Machine-learning estimates, not calculations

At the ML-estimated r2SCAN+rVV10 level, the NiTe2(0001)/PtCoO2(11-20) interface shows a work of separation of 1.4 J/m².
At the ML-estimated r2SCAN+rVV10 level, I41/amd MoB(001) on Pm-3m ZrRu(110) shows a work of separation of 4.7 J/m².
At the ML-estimated r2SCAN+rVV10 level, the TiAlN2(001) [rock salt (100)]/VFeSb(100) interface (remark: this method failed a lab check: work of separation) shows a work of separation of 3.1 J/m².
According to ML-estimated r2SCAN+rVV10, the RhTe(10-10)/ZrTe3(10-1) interface has a work of separation of 0.6 J/m².